Q: What does ML-DFT (r2SCAN) give for rhombohedral Au1 Ba6 In1 Pt2 [R3]?
A: The Drude plasma energy ħΩ_p is 1.57 eV.

Q: What does ML-DFT (r2SCAN) give for monoclinic Ba5 Ga4 La1 [C2/m]?
A: The Drude plasma energy ħΩ_p is 1.73 eV.

Task: estimate the ML-DFT (r2SCAN) result for Sc2HfSn [P4/mmm].
Answer: Drude plasma energy ħΩ_p 3.29 eV

Q: What does ML-DFT (r2SCAN) give for orthorhombic Co5 Ga4 La2 [Fmmm]?
A: The Drude plasma energy ħΩ_p is 2.23 eV.

Q: What does ML-DFT (r2SCAN) give for monoclinic Hf1 Mn3 Ni2 Re1 Ti2 [C2]?
A: The Drude plasma energy ħΩ_p is 1.82 eV.

Task: estimate the ML-DFT (r2SCAN) result for monoclinic Ca4 Zn1 [C2/c].
Answer: Drude plasma energy ħΩ_p 2.94 eV

Q: What does ML-DFT (r2SCAN) give for Si4Ir2Rh5Cl [Immm]?
A: The Drude plasma energy ħΩ_p is 3.50 eV.

Q: What does ML-DFT (r2SCAN) give for Sc2Rh6B [Fm-3m]?
A: The Drude plasma energy ħΩ_p is 5.03 eV.

Q: What does ML-DFT (r2SCAN) give for orthorhombic Al2 Re1 Y5 [Pbam]?
A: The Drude plasma energy ħΩ_p is 1.89 eV.

Q: What does ML-DFT (r2SCAN) give for trigonal Ge8 Pb1 Rh6 Ti9 [P-31m]?
A: The Drude plasma energy ħΩ_p is 1.93 eV.

Q: What does ML-DFT (r2SCAN) give for hexagonal Mg1 Rh1 Zn6 [P6/mmm]?
A: The Drude plasma energy ħΩ_p is 5.40 eV.

Q: What does ML-DFT (r2SCAN) give for cubic N1 Ti4 [Pm-3m]?
A: The Drude plasma energy ħΩ_p is 3.24 eV.

Task: estimate the ML-DFT (r2SCAN) result for orthorhombic As12 Co7 Ge2 La8 Zn10 [Cmc2_1].
Answer: Drude plasma energy ħΩ_p 1.28 eV

Task: estimate the ML-DFT (r2SCAN) result for orthorhombic Al4 Ca6 Co3 Si5 [Pnma].
Answer: Drude plasma energy ħΩ_p 1.63 eV

Q: What does ML-DFT (r2SCAN) give for rhombohedral Ni17 Ta2 [R-3m]?
A: The Drude plasma energy ħΩ_p is 2.67 eV.

Task: estimate the ML-DFT (r2SCAN) result for hexagonal Ag9 Ba17 In5 Rh6 [P6_3mc].
Answer: Drude plasma energy ħΩ_p 1.21 eV

Q: What does ML-DFT (r2SCAN) give for orthorhombic Se2 Zr9 [Pbam]?
A: The Drude plasma energy ħΩ_p is 1.61 eV.

Task: estimate the ML-DFT (r2SCAN) result for tetragonal Hf1 Rh1 V6 [P4/mmm].
Answer: Drude plasma energy ħΩ_p 3.93 eV

Task: estimate the ML-r2SCAN, from the Fermi surface result for orthorhombic Co5 Pt1 Ti6 [Immm].
Answer: direction-averaged plasma frequency 3.49 eV

Q: What does ML-r2SCAN+rVV10 give for Ac4SbAs3 [Pmmm]?
A: The Drude plasma energy ħΩ_p is 0.29 eV.

Task: estimate the ML-DFT (r2SCAN) result for Ca4AgIn12 [Im-3m].
Answer: Drude plasma energy ħΩ_p 4.87 eV

Q: What does ML-DFT (r2SCAN) give for monoclinic Fe1 Ni1 Rh4 [C2/m]?
A: The Drude plasma energy ħΩ_p is 4.15 eV.

Task: estimate the ML-DFT (r2SCAN) result for Ti3Ag2Al4 [P-3m1].
Answer: Drude plasma energy ħΩ_p 2.48 eV

Task: estimate the ML-DFT (r2SCAN) result for monoclinic Cu3 Gd2 Ni12 Pd9 [C2/m].
Answer: Drude plasma energy ħΩ_p 3.54 eV

Q: What does ML-DFT (r2SCAN) give for tetragonal As4 Te1 Y3 Zr3 [P4/nmm]?
A: The Drude plasma energy ħΩ_p is 3.42 eV.

Task: estimate the ML-DFT (r2SCAN) result for tetragonal Hf1 In8 Pd8 Ru8 Sc7 [P-4m2].
Answer: Drude plasma energy ħΩ_p 3.40 eV

Q: What does ML-DFT (r2SCAN) give for MoFe4Ir [F-43m]?
A: The Drude plasma energy ħΩ_p is 3.27 eV.

Task: estimate the ML-DFT (r2SCAN) result for orthorhombic Ce2 Cu2 Mg1 [Immm].
Answer: Drude plasma energy ħΩ_p 2.83 eV

Q: What does ML-DFT (r2SCAN) give for orthorhombic Ag1 Y1 Zn3 [Cmcm]?
A: The ħω_p (r²SCAN) is 5.22 eV.

Task: estimate the ML-DFT (r2SCAN) result for orthorhombic Bi2 O5 Ta1 [Immm].
Answer: Drude plasma energy ħΩ_p 3.37 eV

Q: What does ML-DFT (r2SCAN) give for monoclinic Pt2 Sn4 Sr3 [C2/m]?
A: The Drude plasma energy ħΩ_p is 3.11 eV.

Task: estimate the ML-DFT (r2SCAN) result for tetragonal Co2 Ga1 Zr7 [I4/mmm].
Answer: Drude plasma energy ħΩ_p 2.64 eV